Output of a DFT surrogate for known or invented materials (not calculations).

ML-r2SCAN+rVV10 predicts that C16H23N3O5 (space group P1, #1) has a hole mass of 11.4 m_e.
ML-r2SCAN+U gives KFeTiO4 (space group Pnma, #62) a hole mass of 3.4 m_e.
ML-r2SCAN+rVV10 gives LaAlTe2 (space group Pm) a hole mass of 0.33 m_e.
ML-DFT-r2SCAN gives Hg8Zn7NiO16 (space group C2/m, #12) a hole mass of 2.52 m_e.